Estimated by a model fitted to DFT

| crystal | symmetry | system | theory | result |
|---|---|---|---|---|
| gallium monophosphide | - | complex formed by an Y atom occupying a Ga lattice site and a Zn atom occupying a Ga lattice site | ML-estimated DFT-HSE06 | association energy (positive means attraction) for n-type limit, E<sub>F</sub> = E<sub>c</sub> 0.04 eV |
| wurtzite beryllium monoxide | - | complex formed by a K atom occupying a Be lattice site and an O vacancy defect | ML-estimated DFT-HSE06 | association energy (positive means attraction) for n-type limit, E<sub>F</sub> = E<sub>c</sub> 0.38 eV |
| gallium mononitride | - | complex formed by a N vacancy defect and vanadium in an interstitial position | ML-estimated DFT-HSE06 | association energy (positive means attraction) for Vac<sub>N</sub><sup>1+</sup> + vanadium<sub>i</sub><sup>1+</sup> ⇌ (Vac<sub>N</sub>-vanadium<sub>i</sub>)<sup>2+</sup> 1.19 eV |
| monoclinic ZrO2 | P21/c | Ag on Zr's site next to Sc on Zr's site | estimated DFT-HSE06 | association energy (positive means attraction) for Ag<sub>Zr</sub><sup>0</sup> + Sc<sub>Zr</sub><sup>1-</sup> ⇌ (Ag<sub>Zr</sub>-Sc<sub>Zr</sub>)<sup>1-</sup> 0.48 eV |
| zinc telluride | - | complex formed by a B atom occupying a Zn lattice site and a N atom occupying a Te lattice site | surrogate DFT-HSE06 | association energy (positive means attraction) for B<sub>Zn</sub><sup>1+</sup> + N<sub>Te</sub><sup>1-</sup> ⇌ (B<sub>Zn</sub>-N<sub>Te</sub>)<sup>0</sup> 0.31 eV |
| gallium monoarsenide | - | complex formed by a Hf atom occupying a Ga lattice site and a W atom occupying a Ga lattice site | surrogate DFT-HSE06 | association energy (positive means attraction) for neutral defects 0.51 eV |
| zinc-blende GaSb | F-43m | Cu on Ga's site next to Hf on Ga's site | estimated DFT-HSE06 | association energy (positive means attraction) for Cu<sub>Ga</sub><sup>1-</sup> + Hf<sub>Ga</sub><sup>1+</sup> ⇌ (Cu<sub>Ga</sub>-Hf<sub>Ga</sub>)<sup>0</sup> 0.3 eV |
| germanium | - | complex formed by a substitutional Ga atom and a substitutional Pt atom | ML-predicted DFT-HSE06 | association energy (positive means attraction) for Ga<sub>Ge</sub><sup>1-</sup> + Pt<sub>Ge</sub><sup>0</sup> ⇌ (Ga<sub>Ge</sub>-Pt<sub>Ge</sub>)<sup>1-</sup> 0.26 eV |
| zinc monoxide | - | complex formed by a Be atom occupying a Zn lattice site and an In atom occupying a Zn lattice site | ML-estimated DFT-HSE06 | association energy (positive means attraction) for neutral defects 0.09 eV |
| HfO2 | Pca21 | Li on Hf's site next to Mn on Hf's site | surrogate DFT-HSE06 | association energy (positive means attraction) for Li<sub>Hf</sub><sup>3-</sup> + Mn<sub>Hf</sub><sup>2-</sup> ⇌ (Li<sub>Hf</sub>-Mn<sub>Hf</sub>)<sup>5-</sup> -0.84 eV |
| elemental silicon | - | complex formed by a substitutional N atom and Cu in an interstitial position | ML-DFT-HSE06 | association energy (positive means attraction) for n-type limit, E<sub>F</sub> = E<sub>c</sub> 1.4 eV |
| β-gallium sesquioxide | - | complex formed by an As atom occupying an O lattice site and an In atom occupying a Ga lattice site | ML-predicted DFT-HSE06 | association energy (positive means attraction) for As<sub>O</sub><sup>1+</sup> + In<sub>Ga</sub><sup>0</sup> ⇌ (As<sub>O</sub>-In<sub>Ga</sub>)<sup>1+</sup> -0.01 eV |
| cubic diamond (carbon) | - | complex formed by a substitutional Al atom and Fe in an interstitial position | surrogate DFT-HSE06 | association energy (positive means attraction) for neutral defects 4.58 eV |
| α-Al2O3 | R-3c | As on O's site next to Ga on Al's site | ML-estimated DFT-HSE06 | association energy (positive means attraction) for n-type limit, E<sub>F</sub> = E<sub>c</sub> 0.05 eV |
| indium monophosphide | - | complex formed by a Sn atom occupying an In lattice site and C in an interstitial position | estimated DFT-HSE06 | association energy (positive means attraction) for neutral defects 0.76 eV |
| α-quartz silicon(IV) oxide | - | complex formed by a Be atom occupying a Si lattice site and C in an interstitial position | ML-DFT-HSE06 | association energy (positive means attraction) for Be<sub>Si</sub><sup>2-</sup> + C<sub>i</sub><sup>2-</sup> ⇌ (Be<sub>Si</sub>-C<sub>i</sub>)<sup>4-</sup> -2.16 eV |